ML-r²SCAN predicts that the Cd impurity in Al at T = 850 K has a free energy of segregation to grain boundaries of -0.37 eV.
ML-r²SCAN gives the (101) surface of Hf4CrP in P4/mcc a surface energy of 1.99 J/m².
ML-r²SCAN predicts that a neutral Ca-site vacancy in CaAg4Sb2 in R-3m (Ca-rich) has a defect formation energy of 2.59 eV.
ML-r²SCAN predicts that a dilute Al solute in fcc elemental silver has a heat of solution from its element of -0.16 eV.
ML-r²SCAN gives LaSc3O2F8 in P1 a mean linear thermal expansion at 300 K of 13.0 ppm/K.
ML-r²SCAN gives CdSc14HfS24 in P-1 an estimated band gap of 1.56 eV.
ML-r²SCAN predicts that MgZn3O4 in I4/mmm has a mean electron mass of 0.262 electron masses.
ML-r2SCAN+rVV10 predicts that K2LiTlBr4 in P63cm has a mean electron mass of 0.95 electron masses.
ML-r2SCAN+rVV10 with HSE06 band edges gives TiN(100) deposited on AlSb(111)A, coincidence cell 2 (remark: this method failed a lab check) an electron barrier of 1.11 eV.
ML-r2SCAN+rVV10 gives double-layer NbTe4I (remark: this method failed a lab check) a work of separation of 0.284 J/m².
ML-r2SCAN+rVV10 predicts that double-layer TaRuTe4 (remark: this method failed a lab check) has a work of separation of 0.365 J/m².
an ML model of the study of a defect (r2SCAN+rVV10, against HSE06's band edges) gives a substitutional B impurity at the Si site in Ge2SiSe6 in C2/c (remark: further charges may be stable) a defect's formation energy in mid-gap, under the growth that favours it of 0.39 eV.
an ML model of a dielectric-dependent hybrid + SOC gives the KNbO3/LaxBi1−xInO3 (x = 0.5) heterojunction, pseudomorphic on YLuO3(001) (remark: this method failed a lab check) a hole barrier from the first layer into the second of -0.47 eV.
ML-r²SCAN predicts that Cd2ZnBeS4 in Pc (temperature: 300) has a mean lattice thermal conductivity with one isotope of each element at 300 K by the Boltzmann equation in r2SCAN of 6.6 W/(m K).
ML-r²SCAN gives Sr5Nb2Sb3N5O10 in P-1 an electronic permittivity of 5.44.
ML-HSE06 predicts that KNaAgSbS4 in I-4 has an estimated band gap of 2.16 eV.